## Mo2SeS3 [Pm], missing Se atom (v_Se)
ML-DD-RSH-CAM results
remark: further charges may be stable
ε(0/-1) − E_v: 0.83 eV

## KNb3O8 [Pca21], Nb vacancy
ML-r2SCAN with HSE06 band edges results
remark: further charges may be stable
ε(0/-1) − E_v: 1.66 eV

## MgCdSi2P4 [I-4], substitutional Li on the Mg site (Li_Mg)
ML-HSE06 results
remark: further charges may be stable
ε(0/-1) − E_v: 0.15 eV

## LaNbO4 [P2_1/c], substitutional F on the O site (F_O)
ML-HSE06 results
remark: further charges may be stable
ε(0/-1) − E_v: 4.51 eV

## CuInSe2 [I-42d], Mg on In's site
ML-r2SCAN with HSE06 band edges results
remark: further charges may be stable
ε(0/-1) − E_v: 0.03 eV

## FeSn2GeS4 [P1], S on Fe's site
ML-r2SCAN with HSE06 band edges results
remark: further charges may be stable
ε(0/-1) − E_v: 0.83 eV

## Li3BN2 [P2_1/c], substitutional Co on the Li site (Co_Li)
ML-DD-RSH-CAM results
remark: further charges may be stable
ε(0/-1) − E_v: 5.26 eV

## CdZnSe2 [Cm], missing Cd atom (v_Cd)
ML-r2SCAN+rVV10 with HSE06 band edges results
remark: further charges may be stable
ε(0/-1) − E_v: 0.56 eV

## Lu6WO12 [R-3], substitutional Rh on the Lu site (Rh_Lu)
ML-r2SCAN with HSE06 band edges results
remark: further charges may be stable
ε(0/-1) − E_v: 2.96 eV

## MgHg3Se4 [P-43m], Se on the Hg site (Se_Hg)
ML-HSE06 results
remark: further charges may be stable
ε(0/-1) − E_v: 1.02 eV

## ZnSe [P63mc], Zn on Se's site
ML-HSE06 results
remark: further charges may be stable
ε(0/-1) − E_v: 2.20 eV

## LuNO3·H2O [Pnma], Si on N's site
ML-HSE06 results
remark: further charges may be stable
ε(0/-1) − E_v: 2.45 eV

## sinoite (Si2ON2), N on the Si site (N_Si)
ML-r2SCAN with HSE06 band edges results
remark: further charges may be stable
ε(0/-1) − E_v: 3.09 eV

## Ca3In2P4 [Pnnm], substitutional Gd on the Ca site (Gd_Ca)
ML-r2SCAN+rVV10 with HSE06 band edges results
remark: further charges may be stable; 4f levels left out
ε(0/-1) − E_v: 1.49 eV

## GeS2 [P6_3/mmc], substitutional Sb on the Ge site (Sb_Ge)
ML-r2SCAN+rVV10 with HSE06 band edges results
remark: further charges may be stable
ε(0/-1) − E_v: 1.24 eV

## InAl3N4 [Cm], substitutional Sn on the In site (Sn_In)
ML-DD-RSH-CAM results
remark: further charges may be stable
ε(0/-1) − E_v: 4.20 eV

## BTe [R-3m], interstitial H
ML-r2SCAN+rVV10 with HSE06 band edges results
remark: further charges may be stable
ε(0/-1) − E_v: 0.80 eV

## CdZnTe2 [Cm], substitutional Li on the Cd site (Li_Cd)
ML-HSE06 results
remark: further charges may be stable
ε(0/-1) − E_v: 0.04 eV

## LaTi(PO4)2 [C2], La on P's site
ML-HSE06 results
remark: further charges may be stable
ε(0/-1) − E_v: 1.35 eV

## ZnSnNP [I2_12_12_1], missing N atom (v_N)
ML-HSE06 results
remark: further charges may be stable
ε(0/-1) − E_v: 1.06 eV

## LaCuTeS [P2_1/c], substitutional N on the Te site (N_Te)
ML-r2SCAN with HSE06 band edges results
remark: further charges may be stable
ε(0/-1) − E_v: 0.00 eV

## RbFe2Te3 [Cmcm], substitutional Ca on the Rb site (Ca_Rb)
ML-r2SCAN with HSE06 band edges results
remark: further charges may be stable
ε(0/-1) − E_v: 1.36 eV

## CaBiAlO4 [Cmcm], Ca on the Bi site (Ca_Bi)
ML-r2SCAN with HSE06 band edges results
remark: further charges may be stable
ε(0/-1) − E_v: 0.71 eV

## Mo(SeO3)2 [P2_1/c], substitutional N on the O site (N_O)
ML-HSE06 results
remark: further charges may be stable
ε(0/-1) − E_v: 1.23 eV